Approximate values from a learned model for known or invented materials

At the ML-r²SCAN+U level, monoclinic VAg$_{2}$F$_{9}$ (#5) shows a Weiss temperature θ$_{W}$ of -134 K. At the ML-r2SCAN level, rhombohedral CoPtGe$_{4}$ (#166) shows an unscreened Drude plasma frequency ħω_p of 4.91 eV. According to ML-r2SCAN, monoclinic AuNi$_{4}$Si$_{2}$ (#11) has an Im ε$_{inter}$ at ħω = 2 eV of 16.6. At the ML-r2SCAN level, orthorhombic YbNiAl$_{2}$ (#63) shows an Im ε$_{inter}$ at ħω = 1 eV of 30.9. At the ML-r2SCAN level, tetragonal Mg$_{5}$Pd$_{4}$Al (#123) shows a DOS(E$_{F}$) of 0.322 per eV per atom. At the ML-r²SCAN shifted to the HSE06 gap level, monoclinic Na$_{2}$PbGeSe$_{2}$S$_{2}$ (#5) shows an ideal solar cell efficiency for a 0.5 μm thick absorber with direct absorption only of 7.6 %. At the ML-r²SCAN+U level, tetragonal K$_{2}$MnP$_{2}$O$_{7}$ (#113) shows a slope of E$_{g}$ versus pressure of 6 meV/GPa. According to ML-r²SCAN shifted to the HSE06 gap, monoclinic Cs$_{2}$Sc$_{4}$O$_{7}$ (#14) has an absorption threshold for vertical transitions at α = 1 μm⁻¹ of 5.57 eV. At the ML-r2SCAN level, rhombohedral YMgPt$_{4}$Zn$_{2}$ (#160) shows an Im ε$_{inter}$ at ħω = 1.5 eV of 25.2. According to ML-r²SCAN+rVV10, a (101) slab of tetragonal Ag$_{2}$TlAlSe$_{4}$ (#82) (from the bulk band edges) has a conduction band minimum below the vacuum level of 5.37 eV. At the ML-r²SCAN with HSE06 band edges level, C on As's site in ZnAs2 (P43212) (in the growth that favours it most) (remark: further charges may be stable) shows a charge-state 0 formation energy (E$_{F}$ at the VB maximum) of 3.05 eV. At the ML-r2SCAN level, monoclinic K$_{4}$PoO$_{4}$ (#14) shows a C$_{33}$ of 49 GPa.